In place of calculations or measurements, all entries below give a machine-learned model's estimate of what the named method would yield. Some random noise has been added.

Note that the ML-estimated DFT-HSE06 E_b for neutral defects (energy cost of separating the pair) for the Ag(Si)-Ga(Ge) complex in zinc-blende SiGe (F-43m, no. 216, an ordered alloy) is about 0.2 eV.
Method: ML-estimated DFT-HSE06; property: Eb (neutral pair from neutral constituents, energy cost of separating the pair); structure: interstitial B next to interstitial W in alpha-quartz GeO2 (P3121); value: 1.1 eV.
For reference, the ML-estimated DFT-r2SCAN minimum segregation energy (interface minus semiconductor interior, at the most favourable site) for substitutional Ge at the interface between ZrSi₂ and Si(110) (remark: an idealized interface) is 0.1 eV.
ML-estimated r2SCAN+rVV10 | an overlayer of Ag(001) on TiN(110) with B at 0.22 monolayer coverage at the buried interface (remark: this method has passed no lab check, and failed one on pairs that react) | work of adhesion (energy per area to part the interface into relaxed surfaces, leaving the impurity where the energy is lower) | about 1.96 J/m^2
Q: What is the ML-estimated DFT-r2SCAN relaxed adhesion energy (work per area to split the interface, minimized over which surface keeps the impurity) for Ir(111) deposited over S at an areal density of 8.3 nm^-2 on Pt-terminated PtCoO₂(0001) (remark: not checked against measurements)? A: 2.3 J/m^2.
As for Bi on N's site next to interstitial Ag in beta-Si3N4 (P63/m), the E_b (neutral defects, positive means attraction) with ML-estimated DFT-HSE06 comes out at -0.6 eV.
Estimated film-substrate work of separation (including relaxation, with the impurity remaining on the surface where it is more stable) for the Au(111)/LiNbO₃(11-20) interface with 12.2 Ti atoms per square nanometre (remark: this method failed a lab check: a work of adhesion's change between two substrates) (ML-estimated r2SCAN+rVV10): 3.2 J/m^2.
For a substitutional nickel impurity at the boron site neighboring a scandium interstitial defect (Ni_B–Sc_i) in c-boron nitride, the association energy (neutral pair from neutral constituents, > 0 is attractive) at the ML-estimated DFT-HSE06 level of theory is about 4.8 eV.
For a system consisting of an overlayer of Ti(0001) on ZnF₂(100) with an amount of B equivalent to 1 ML at the buried interface (remark: not checked against measurements), the ML-estimated DFT-r2SCAN relaxed adhesion energy (work per area to split the interface, minimized over which surface keeps the impurity) is about 0.69 J/m^2.
Q: What is the ML-estimated DFT-r2SCAN interfacial segregation energy (energy at the preferred interface site, taking the semiconductor interior as zero) for an interface between La and Si(110) containing one Nb atom in an interstitial position (remark: an idealized interface)? A: -2.1 eV.
The segregation energy (dopant energy at the best interface site minus that inside the semiconductor) obtained with ML-estimated DFT-r2SCAN for Se occupying one Si site where TiNi₂Ga meets Si(001) (remark: an idealized interface) is -2.7 eV.
For CuAu(101) in contact with Ta₂Si(112) across an interface containing Cl at a coverage of 3/4 ML (remark: this method has passed no lab check, and failed one on pairs that react), ML-estimated r2SCAN+rVV10 gives the relaxed separation work as 0.61 J/m^2.
This section concerns Re(0001) on AlN(11-20) with 6.2e14 Cl atoms per square centimetre trapped beneath the film (remark: not checked against measurements), whose relaxed interfacial work of separation in ML-estimated DFT-r2SCAN is 0.0 J/m^2.
Property: interfacial work of separation (both surfaces relaxed, impurity retained by the one that binds it more strongly); system: Cu(001) in contact with V-terminated V₂AlC(0001) across an interface containing 0.12 ML of S (remark: this method has passed no lab check, and failed one on pairs that react); ML-estimated r2SCAN+rVV10 value: 3.4 J/m^2.
